Estimated by a model fitted to DFT

ZnO (zinc oxide), substitutional Zr on the Zn site neighboring a vacant Zn site (Zr_Zn–Va_Zn); estimated HSE06 hybrid DFT (remark: shallow levels aren't counted); ε(0/+) − Ev 0.4 eV
zircon-type hafnium silicate, substitutional Ga on the Hf site neighboring substitutional K on the Si site (Ga_Hf–K_Si); ML-estimated HSE06 hybrid DFT (remark: shallow levels aren't counted); ε(+/2+) − Ev 0.19 eV
MgO (magnesium oxide), substitutional P on the O site neighboring a vacant O site (P_O–Va_O); ML-estimated HSE06 hybrid DFT (remark: shallow levels aren't counted); ε(3+/5+) − Ev 0.45 eV
4H-SiC (space group P63mc), S on C's site next to Sn on Si's site; ML-estimated HSE06 hybrid DFT (remark: shallow levels aren't counted); ε(0/+) − Ev 2.59 eV
monoclinic ZrO2 (space group P21/c), In on Zr's site next to interstitial Na; surrogate HSE06 hybrid DFT (remark: shallow levels aren't counted); ε(2-/0) − Ev 5.19 eV
o-hafnium oxide (space group Pca21, #29), substitutional Ti on the Hf site neighboring a Cu interstitial (Ti_Hf–Cu_i); ML-predicted HSE06 hybrid DFT (remark: shallow levels aren't counted); ε(2-/-) − Ev 5.31 eV
AlN (aluminum nitride), substitutional As on the N site neighboring substitutional B on the Al site (As_N–B_Al); estimated HSE06 hybrid DFT (remark: shallow levels aren't counted); ε(2+/3+) − Ev 0.61 eV
Si2N2O (disilicon dinitride oxide) (space group Cmc21, #36), N antisite on the O site neighboring substitutional Y on the Si site (N_O–Y_Si); ML-predicted HSE06 hybrid DFT (remark: shallow levels aren't counted); ε(+/2+) − Ev 0.81 eV
ZrSiO4 (zirconium silicate) (space group I41/amd, #141), substitutional F on the O site neighboring substitutional Li on the Zr site (F_O–Li_Zr); ML-predicted HSE06 hybrid DFT (remark: shallow levels aren't counted); ε(+/2+) − Ev 0.06 eV
α-quartz silica (space group P3221, #154), substitutional P on the O site neighboring substitutional Se on the O site (P_O–Se_O); ML-estimated HSE06 hybrid DFT (remark: shallow levels aren't counted); ε(0/+) − Ev 3.58 eV
cubic indium oxide, substitutional W on the In site neighboring a Co interstitial (W_In–Co_i); surrogate HSE06 hybrid DFT (remark: shallow levels aren't counted); ε(2+/3+) − Ev 2.29 eV
molybdenite (molybdenum disulfide) (space group P63/mmc, #194), substitutional Ge on the Mo site neighboring substitutional P on the Mo site (Ge_Mo–P_Mo); ML-HSE06 hybrid DFT (remark: shallow levels aren't counted); ε(3-/2-) − Ev 1.23 eV
InP (indium phosphide), substitutional As on the In site neighboring a P antisite on the In site (As_In–P_In); estimated HSE06 hybrid DFT (remark: shallow levels aren't counted); ε(+/2+) − Ev 0.94 eV
rutile titanium dioxide (space group P42/mnm, #136), substitutional Se on the O site neighboring substitutional W on the Ti site (Se_O–W_Ti); ML-estimated HSE06 hybrid DFT (remark: shallow levels aren't counted); ε(0/+) − Ev 3 eV
HfZrO4 (space group Pc), Ge on Zr's site next to La on Hf's site, an ordered alloy; surrogate HSE06 hybrid DFT (remark: shallow levels aren't counted); ε(+/2+) − Ev 0.42 eV
InGaZnO4 (IGZO) (space group P2/m, #10), substitutional Al on the In site neighboring substitutional N on the O site (Al_In–N_O), ordered alloy structure; ML-estimated HSE06 hybrid DFT (remark: shallow levels aren't counted); ε(0/4+) − Ev 1.21 eV
2H-tungsten diselenide (space group P63/mmc, #194), substitutional Mo on the W site neighboring substitutional Zr on the W site (Mo_W–Zr_W); ML-estimated HSE06 hybrid DFT (remark: shallow levels aren't counted); ε(2-/-) − Ev 0.59 eV
tetragonal tin monoxide, substitutional Hf on the Sn site neighboring a F interstitial (Hf_Sn–F_i); estimated HSE06 hybrid DFT (remark: shallow levels aren't counted); ε(-/0) − Ev 0.2 eV
theta-alumina, substitutional Mg on the Al site neighboring a Co interstitial (Mg_Al–Co_i); ML-HSE06 hybrid DFT (remark: shallow levels aren't counted); ε(0/+) − Ev 3.02 eV
cubic Y2O3 (space group Ia-3), In on Y's site next to Si on Y's site; ML-HSE06 hybrid DFT (remark: shallow levels aren't counted); ε(+/2+) − Ev 0.72 eV
C (carbon) (space group Fd-3m, #227), Na interstitial neighboring a vanadium interstitial; surrogate HSE06 hybrid DFT (remark: shallow levels aren't counted); ε(+/2+) − Ev 2.28 eV
argutite (germanium dioxide), substitutional Mn on the Ge site neighboring substitutional Ta on the Ge site (Mn_Ge–Ta_Ge); estimated HSE06 hybrid DFT (remark: shallow levels aren't counted); ε(0/+) − Ev 1.93 eV
rutile SnO2 (space group P42/mnm), Ca on Sn's site next to Si on Sn's site; ML-predicted HSE06 hybrid DFT (remark: shallow levels aren't counted); ε(2-/-) − Ev 1.64 eV
Si (silicon), substitutional Al neighboring substitutional Ga (Al_Si–Ga_Si); ML-HSE06 hybrid DFT (remark: shallow levels aren't counted); ε(2-/-) − Ev 0.85 eV